ML estimates for real and hypothetical materials.

VRaLiF6 [C2] was studied in ML-DFT-HSE06, where its predicted E_gap equals 3.69 eV.
melt-quenched amorphous Si-Al-O-N (cation ratio Si:Al = 75:25, N/(N+O) = 0.16) was studied in an ML model of a learned potential, where its density equals 2.49 g/cm3.
The (001) surface of Ti12CuN10 [P2/m] was studied in an ML model of the study of adsorption in HSE06+D4 (starting from r²SCAN's structures), where its HSE06-D4 Ead of H equals -0.67 eV.
Ho2O2Se (01-11) [P-3m1] grown on CaZn2P2 (0001) [P-3m1] was studied in ML-r²SCAN+rVV10 (remark: this method failed a lab check), where its W_sep equals 0.84 J/m^2.